{"compound": "amorphous Si12Se88", "method": "ML-r2SCAN+D3", "remark": "a learned potential made the glass", "predicted E_gap (excl. tail states) [eV]": 1.8}